Properties predicted by machine learning for materials that may not exist (not calculations)

Calculations on CsRb2KBr4 (cesium rubidium potassium bromide) [#10] with ML-r²SCAN+rVV10 shifted to the HSE06 gap yield an onset of direct absorption at 1 per μm of 5.55 eV. Calculations on K2Sr(TeO3)2 [#166] with ML-r²SCAN shifted to the HSE06 gap yield an onset of direct absorption at 1 per μm of 4.95 eV. Calculations on K6Mo10O33 (potassium molybdenum oxide) [#2] with ML-r²SCAN shifted to the HSE06 gap yield an onset of direct absorption at 1 per μm of 4.52 eV. Calculations on Tl2LiBiBr6 (thallium lithium bismuth bromide) [#146] with ML-r²SCAN+rVV10 shifted to the HSE06 gap yield an onset of direct absorption at 1 per μm of 3.77 eV. Calculations on LiBiCl4 (lithium bismuth chloride) [#10] with ML-r²SCAN shifted to the HSE06 gap + spin-orbit coupling yield an onset of direct absorption at 1 per μm of 3.12 eV. With ML-r²SCAN shifted to the HSE06 gap, we obtain for SrGe(PO4)2 [#12] an onset of direct absorption at 1 per μm of 7.19 eV. Calculations on Na4Ga3Ge3O12(BH4) sodalite with ML-r²SCAN shifted to the HSE06 gap yield an onset of direct absorption at 1 per μm of 5.74 eV. With ML-r²SCAN+U shifted to the HSE06 gap, we obtain for Cs3CoFe3O8 [P1] an onset of direct absorption at 1 per μm of 2.94 eV. Calculations on Sr6NbAg2F21 (strontium niobium silver fluoride) [#62] with ML-r²SCAN shifted to the HSE06 gap yield an onset of direct absorption at 1 per μm of 3.00 eV. With ML-r²SCAN+rVV10 shifted to the HSE06 gap, we obtain for Ba4OSe2Te [Imma] an onset of direct absorption at 1 per μm of 2.67 eV. With ML-r²SCAN shifted to the HSE06 gap, we obtain for TiSnO4 (titanium tin oxide) [#119] an onset of direct absorption at 1 per μm of 4.21 eV. Calculations on KYHgCl6 (potassium yttrium mercury chloride) [#163] with ML-r²SCAN+rVV10 shifted to the HSE06 gap yield an onset of direct absorption at 1 per μm of 4.50 eV. With ML-r²SCAN shifted to the HSE06 gap, we obtain for Na8PbO6 (sodium lead oxide) [#148] an onset of direct absorption at 1 per μm of 2.92 eV. Calculations on Sr2NpZrO6 (strontium neptunium zirconium oxide) [#12] with ML-r²SCAN shifted to the HSE06 gap yield an onset of direct absorption at 1 per μm of 3.83 eV. With ML-r²SCAN shifted to the HSE06 gap, we obtain for BaCaGeO4 [Pnma] an onset of direct absorption at 1 per μm of 5.77 eV. With ML-r²SCAN shifted to the HSE06 gap, we obtain for Ca4TcN5 (calcium technetium nitride) [#79] an onset of direct absorption at 1 per μm of 1.95 eV. Calculations on BaAg2SnSe3O [#1] with ML-r²SCAN+rVV10 shifted to the HSE06 gap yield an onset of direct absorption at 1 per μm of 2.08 eV. With ML-r²SCAN shifted to the HSE06 gap, we obtain for RbCoS2 (rubidium cobalt sulfide) [#160] an onset of direct absorption at 1 per μm of 2.53 eV. Calculations on Si2Bi2Sb2Te5S6 [P-1] with ML-r²SCAN+rVV10 shifted to the HSE06 gap yield an onset of direct absorption at 1 per μm of 1.58 eV. With ML-r²SCAN shifted to the HSE06 gap, we obtain for Pb2InO2(SeO3)2Cl [P21] an onset of direct absorption at 1 per μm of 4.89 eV. Calculations on LaPO3 [P21/m] with ML-r²SCAN shifted to the HSE06 gap yield an onset of direct absorption at 1 per μm of 4.60 eV. With ML-r²SCAN+rVV10 shifted to the HSE06 gap, we obtain for zinc hypophosphite [#51] an onset of direct absorption at 1 per μm of 6.63 eV. With ML-r²SCAN shifted to the HSE06 gap, we obtain for NaZrF6 [P-1] an onset of direct absorption at 1 per μm of 4.22 eV. With ML-r²SCAN shifted to the HSE06 gap, we obtain for CsAlPH [#156] an onset of direct absorption at 1 per μm of 3.27 eV.